Calculated results with some random noise added

Compound & Case & Functional & Charge-neutral pair binding energy [eV] \\
\hline
wurtzite AlN & Hf on Al's site next to Li on Al's site & approximate HSE06 & 4.14 \\